Surrogate-model predictions for real and hypothetical materials (not calculations):

La2AlPd (space group P-31m) | ML-DFT (r2SCAN) | bulk modulus: 52 GPa
Sc6RuTe2 (space group P-62m) | ML-DFT (r2SCAN) | bulk modulus: 77 GPa